ZnSe/CdSe interface, (001) orientation, at the in-plane lattice constant of CdS; ML-HSE06 + spin-orbit coupling (remark: this method failed a lab check); hole barrier from the first layer into the second: 0.02 eV
In0.5625Ga0.4375P0.375Sb0.625/MgS0.1875Se0.75Te0.0625 interface, (001) orientation, at the in-plane lattice constant of InAs; ML-HSE06 + spin-orbit coupling (remark: this method failed a lab check); hole barrier from the first layer into the second: 1.83 eV